Machine-learning estimates, not calculations

I4_1/amd YSi2(103)/Pnma InSbS3(001) junction
functional: ML-r²SCAN+rVV10
remark: this method failed a lab check: work of separation
work of separation: 0.7 J/m²

R-3c AlF3(01-12) on P4/nmm LiOH(001)
functional: ML-r²SCAN+rVV10
work of separation: 0.17 J/m²

Fm-3m Cu(110) on P213 PtAl(110)
functional: ML-r²SCAN+rVV10
work of separation: 3.51 J/m²

Fm-3m Al(111)/P6_3/mmc Ti2InN(0001) junction
functional: ML-r²SCAN+rVV10
work of separation: 3.72 J/m²

Fm-3m Ag(100)/I4/mmm Ca4Bi2O(001) junction
functional: ML-r²SCAN+rVV10
remark: this method failed a lab check: work of separation
work of separation: 1.02 J/m²

Fm-3m Pd(111)/P4/mmm TiAl(001) junction
functional: ML-r²SCAN+rVV10
work of separation: 5.52 J/m²

I4/mmm Rb2HgO2(001)/Cc Cu2GeS3(010) junction
functional: ML-r²SCAN+rVV10
work of separation: 0.26 J/m²

P6_3/mmc MoSe2(0001)/Fd-3m ZnCr2O4(111) junction
functional: ML-r²SCAN+rVV10
work of separation: 0.31 J/m²

P4/mmm CoPt(101) on R-3m NaHoS2(10-11)
functional: ML-r²SCAN+rVV10
remark: this method failed a lab check: work of separation
work of separation: 1.35 J/m²

P4/mmm NbIr(110) on P21/m HfS3(001)
functional: ML-r²SCAN+rVV10
remark: this method failed a lab check: work of separation
work of separation: 2.03 J/m²

Pm-3m LaMg(110) on Fd-3m NdPt2(110)
functional: ML-r²SCAN+rVV10
work of separation: 2.93 J/m²

Im-3m Nb(110)/Pm-3m Pd3Sn(110) junction
functional: ML-r²SCAN+rVV10
work of separation: 4.02 J/m²

R-3m RbDyO2(10-11)/P-3m1 SnSe2(0001) junction
functional: ML-r²SCAN+rVV10
work of separation: 0.4 J/m²

Cmce Ga(111)/I-42d AgGaTe2(110) junction
functional: ML-r²SCAN+rVV10
remark: this method failed a lab check: work of separation
work of separation: 0.84 J/m²

Fm-3m NbC(100)/I4/m Ti4O5(101) junction
functional: ML-r²SCAN+rVV10
work of separation: 3.23 J/m²

Na(110) on SrO(001) (rock salt structure)
functional: ML-r²SCAN+rVV10
remark: this method failed a lab check: a work of adhesion's change between two substrates
work of separation: 0.37 J/m²

I4/mmm VNi3(101)/R3c Ag3AsSe3(11-20) junction
functional: ML-r²SCAN+rVV10
remark: this method failed a lab check: work of separation
work of separation: 2.67 J/m²

Fm-3m ZrC(100)/Pnnm FeSe2(010) junction
functional: ML-r²SCAN+rVV10
remark: this method failed a lab check: work of separation
work of separation: 0.92 J/m²

Fd-3m LuIr2(111) on I4/mmm WSi2(001)
functional: ML-r²SCAN+rVV10
work of separation: 4.81 J/m²

Pm-3m YPt3(100)/Cmcm LaRh(001) junction
functional: ML-r²SCAN+rVV10
work of separation: 3.59 J/m²

C2/m Ni3Sn4(001)/P-3m1 Pr2O2Se(0001) junction
functional: ML-r²SCAN+rVV10
remark: this method failed a lab check: work of separation
work of separation: 0.94 J/m²

P4/mmm FePt(101)/P4_2/nmc ZrO2(100) junction
functional: ML-r²SCAN+rVV10
remark: this method failed a lab check: work of separation
work of separation: 1.12 J/m²

C2/m Al2O3(100)/R3m BaTiO3(11-20) junction
functional: ML-r²SCAN+rVV10
work of separation: 1.02 J/m²

Cmcm DyCl3(001)/I-42d CuGaS2(110) junction
functional: ML-r²SCAN+rVV10
work of separation: 0.24 J/m²

Im-3m Nb(110)/Im-3m Li(110) junction
functional: ML-r²SCAN+rVV10
work of separation: 1.75 J/m²

P4_2/mnm TaO2(100)/I4/mmm Ba2ZrS4(001) junction
functional: ML-r²SCAN+rVV10
remark: this method failed a lab check: work of separation
work of separation: 0.94 J/m²

I4/mmm WSi2(001) on I41md NbP(103)
functional: ML-r²SCAN+rVV10
work of separation: 2.55 J/m²

I4/mcm W2B(101)/Fm-3m Al(100) junction
functional: ML-r²SCAN+rVV10
work of separation: 4.3 J/m²

P-62m Pd2Ge(10-10)/I4/mmm VNi3(001) junction
functional: ML-r²SCAN+rVV10
work of separation: 4.17 J/m²

I4/mmm In(110) on I4/mmm Rb2CaH4(001)
functional: ML-r²SCAN+rVV10
remark: this method failed a lab check: work of separation
work of separation: 0.4 J/m²

F-43m BeTe(110)/Fm-3m NiO(100) junction
functional: ML-r²SCAN+rVV10
work of separation: 0.57 J/m²

P42/mnm SnO2(101) on P63mc InN(10-10)
functional: ML-r²SCAN+rVV10
work of separation: 1.49 J/m²